According to ML-DFT (r2SCAN), UO$_{2}$(BrO$_{3}$)$_{2}$ (P2$_{1}$/c, No. 14) has a clamped-ion dielectric permittivity ε(∞) of 3.40.

According to ML-hybrid DFT (HSE06), monoclinic LiBO$_{2}$ has a clamped-ion dielectric permittivity ε(∞) of 2.42.

At the ML-r2SCANh level, Pr$_{2}$SiSe$_{4}$(CN$_{2}$) (P-3m1, No. 164) shows a clamped-ion dielectric permittivity ε(∞) of 5.00.

According to ML-hybrid DFT (HSE06), Mn$_{3}$Be$_{2}$N$_{3}$F (P2$_{1}$/m, No. 11) has a clamped-ion dielectric permittivity ε(∞) of 5.61.

At the ML-r2SCAN+U and HSE06 level, Y$_{3}$TiO$_{7}$ (C222$_{1}$, No. 20) shows a clamped-ion dielectric permittivity ε(∞) of 4.91.

According to ML-DFT (r2SCAN), RaZrS3 (P63/mmc) has an ε$_{elec}$ from r2SCAN of 7.66.

At the ML-DFT (r2SCAN) level, LaLu$_{3}$Nb$_{12}$O$_{36}$ (P2$_{1}$, No. 4) shows a clamped-ion dielectric permittivity ε(∞) of 5.29.

At the ML-HSE06, on the structure from r2SCAN+U level, NiWSiO$_{6}$ (Pm, No. 6) shows an electronic contribution to the relative permittivity at the HSE06 level of 4.45.

At the ML-r2SCAN and r2SCAN+rVV10 level, AgScS$_{2}$ (R-3m, No. 166) shows a clamped-ion dielectric permittivity ε(∞) of 7.30.

At the ML-HSE06, on the structure from r2SCAN+U level, Hf$_{3}$Co$_{4}$SnF$_{24}$ (R-3, No. 148) shows a clamped-ion dielectric permittivity ε(∞) of 2.16.

At the ML-r2SCAN+U and HSE06 level, Sr₂MnWO₆ (P2₁/c) shows a clamped-ion dielectric permittivity ε(∞) of 4.29.

At the ML-hybrid DFT (HSE06) level, CaGe(AsO4)2 (I-4) shows a clamped-ion dielectric permittivity ε(∞) of 3.21.

At the ML-DFT (r2SCAN) level, Zr$_{2}$CoRhBi$_{2}$ (Pm, No. 6) shows a clamped-ion dielectric permittivity ε(∞) of 19.2.

According to ML-hybrid DFT (HSE06), LiBa$_{4}$AuO$_{6}$ (Cmcm, No. 63) has a clamped-ion dielectric permittivity ε(∞) of 4.11.

At the ML-r2SCAN+U and HSE06 level, Ba2Co2F11 (P32) shows a clamped-ion dielectric permittivity ε(∞) of 2.60.

According to ML-hybrid DFT (HSE06), Mg$_{2}$O$_{3}$ (C2/c, No. 15) has a clamped-ion dielectric permittivity ε(∞) of 2.83.